Surrogate-model predictions

ML-estimated r²SCAN+rVV10 run on hexagonal MnAs (101̄0)/cubic TaIr₃ (110) finished: W_sep = 3.74 J/m2
ML-estimated r²SCAN+rVV10 run on Cmc21 BaZnF4(010) on P4/nmm LaCuOSe(100) finished: W_sep = 0.61 J/m2
ML-estimated r²SCAN+rVV10 run on cubic SrPd₂ (100)/trigonal Sb₂Te (0001) finished: W_sep = 1.51 J/m2
ML-estimated r²SCAN+rVV10 run on R-3m Sb2Te3(0001) on P-62m CaAgAs(0001) finished: W_sep = 0.58 J/m2
ML-estimated r²SCAN+rVV10 run on tetragonal Mo₅Ge₃ (100)/cubic HoTe (100) finished: W_sep = 1.78 J/m2
ML-estimated r²SCAN+rVV10 run on Imm2 Cu2SnTe3(010) on I4/mmm Na3PaF8(110) (remark: this method failed a lab check: work of separation) finished: W_sep = 0.19 J/m2
ML-estimated r²SCAN+rVV10 run on La (111)/C54-type TiSi₂ (010) interface (remark: this method has passed no lab check, and failed one on pairs that react) finished: W_sep = 2.83 J/m2
ML-estimated r²SCAN+rVV10 run on CrB-type NiB (010)/cubic Nb₃Ge (110) finished: W_sep = 3.71 J/m2
ML-estimated r²SCAN+rVV10 run on hexagonal NbAu₂ (101̄0)/hexagonal Sr (101̄0) finished: W_sep = 2.66 J/m2
ML-estimated r²SCAN+rVV10 run on α-Co₂Si (001)/3C-Ag (110) finished: W_sep = 2.34 J/m2
ML-estimated r²SCAN+rVV10 run on P-31m Ta2N(10-10) on Fd-3m LaRu2(111) finished: W_sep = 3.58 J/m2
ML-estimated r²SCAN+rVV10 run on hexagonal Ti₃Se₄ (101̄0)/tetragonal LaOF (100) (remark: this method failed a lab check: work of separation) finished: W_sep = 1.17 J/m2
ML-estimated r²SCAN+rVV10 run on cubic YH₂ (110)/cubic InP (110) (remark: this method failed a lab check: work of separation) finished: W_sep = 1.37 J/m2
ML-estimated r²SCAN+rVV10 run on cubic PtAl (100)/hexagonal MoC (112̄0) finished: W_sep = 3.13 J/m2
ML-estimated r²SCAN+rVV10 run on cubic RhSi (100)/C11b TaNi₂ (001) finished: W_sep = 3.92 J/m2
ML-estimated r²SCAN+rVV10 run on B2 NdZn (110)/cubic Cu₃Au (110) finished: W_sep = 2.91 J/m2